| crystal | symmetry | case | functional | result |
|---|---|---|---|---|
| cubic RbAuSe2 | Pm-3n | - | ML-r2SCAN+rVV10 | average electron effective mass 0.57 m0 |
| tetragonal InAuBi3 | I4mm | Au_Bi + Bi_Au antisite pair, charge: 0 | ML-DFT-r2SCAN | antisite pair formation energy (nearby sites) 0.84 eV |